At the ML-r2SCAN level, monoclinic K3Ca3La5B10O27 (space group No. 14) shows a non-SOC r2SCAN band gap of 4.98 eV.
At the ML-r²SCAN+rVV10 and r²SCAN level, rhombohedral Tl3SbS3 (space group No. 160) shows a polaron binding energy for electrons of 23 meV.
At the ML-r2SCAN level, orthorhombic Ca2ZrIr15 (space group No. 37) shows a D(E_F) of 0.88 per eV per atom.
At the ML-r2SCAN level, tetragonal TaSnO (space group No. 129) shows a C66 of 90.8 GPa.